Machine-learning estimates, not calculations

* β′-NbRu(101) grown on orthorhombic CaTi2O4(021): ML-estimated r2SCAN+rVV10 separation work 3.5 J/m²
* tetragonal YSi2(001) grown on antifluorite Li2O(111): ML-estimated r2SCAN+rVV10 (remark: this method failed a lab check: work of separation) separation work 0.7 J/m²
* hexagonal Tc(0001) grown on fcc Ag(100): ML-estimated r2SCAN+rVV10 separation work 2.9 J/m²
* monoclinic TaS3(10-1) grown on SiO2(110) [I-42d]: ML-estimated r2SCAN+rVV10 (remark: this method failed a lab check: work of separation) separation work 0.5 J/m²
* Cmcm YSi(010) on Cmcm TiSi2(001): ML-estimated r2SCAN+rVV10 separation work 1.9 J/m²
* tetragonal Ta2Se(001) grown on fcc Pt(111): ML-estimated r2SCAN+rVV10 separation work 1.5 J/m²
* cubic Fe3O4(100) grown on tetragonal LaCuOS(102): ML-estimated r2SCAN+rVV10 (remark: this method failed a lab check: work of separation) separation work 1.3 J/m²
* cubic TmMg(100) grown on orthorhombic SrHfO3(101): ML-estimated r2SCAN+rVV10 (remark: this method failed a lab check: work of separation) separation work 2.2 J/m²
* Fd-3m Bi2Ru2O7(110) on P2/c ScNbO4(110): ML-estimated r2SCAN+rVV10 (remark: this method failed a lab check: work of separation) separation work 2.3 J/m²
* orthorhombic ZnSb(010) grown on orthorhombic LaScO3(111): ML-estimated r2SCAN+rVV10 separation work 0.7 J/m²
* Pnma NiGe(001) on P-6m2 MoC(10-10): ML-estimated r2SCAN+rVV10 separation work 3 J/m²
* monoclinic MoO2(10-1) grown on SnSe(010) [Cmcm]: ML-estimated r2SCAN+rVV10 (remark: this method failed a lab check: work of separation) separation work 0.4 J/m²
* orthorhombic Cu2SnTe3(101) grown on L12 ScRh3(100): ML-estimated r2SCAN+rVV10 separation work 2.8 J/m²
* P63/mmc Li3P(10-10) on C2221 Y3TaO7(110): ML-estimated r2SCAN+rVV10 separation work 1 J/m²
* hexagonal WC(10-10) grown on cubic LaH2(111): ML-estimated r2SCAN+rVV10 separation work 3.1 J/m²
* hexagonal MgB2(0001) grown on β-Ta2N(0001): ML-estimated r2SCAN+rVV10 separation work 8.9 J/m²